ML estimates (not simulated directly):

ML-r2SCAN meta-GGA gives a-Al2O3-Nb2O5 (31 mol% Nb2O5, balance Al2O3) (remark: a learned potential made the glass) a low-frequency dielectric constant of 12.8.
ML-r2SCAN meta-GGA predicts that a-Ge21S28Se51 (remark: a learned potential made the glass) has a low-frequency dielectric constant of 6.68.
ML-r2SCAN meta-GGA predicts that a-AlOxNy (N/(N+O) = 0.3) (remark: a learned potential made the glass) has a low-frequency dielectric constant of 9.0.
ML-r2SCAN meta-GGA gives a-TeO2-Y2O3-SiO2 (25.7 mol% SiO2 and 17 mol% Y2O3, balance TeO2) (remark: a learned potential made the glass) a low-frequency dielectric constant of 14.0.